Estimates, from a fitted model

# ML-estimated H_V [HV]; ML-estimated thermal conductivity κ [W/m·K]; ML-estimated melting point [K]; ML-estimated bulk modulus B [GPa]
Rh2SiO6H2 = 1100, 6.7, 1300, 141
La2SbAgS5 = 210, 0.75, 1400, 58
Co2AlC = 800, 26, 1600, 208
ReK3O5 = 230, 1.4, 1000, 33.6
Cr6YbGe6 = 640, 2.9, 1400, 115
Sc3Ni2Ge3 = 662, 11, 1800, 119
HoWGa2 = 519, 14, 1800, 123
Al2BaSe6Ge = 410, 0.69, 1200, 34.9
Yb2Co7 = 330, 17, 1400, 123
GdY2 = 65, 8, 1600, 40.4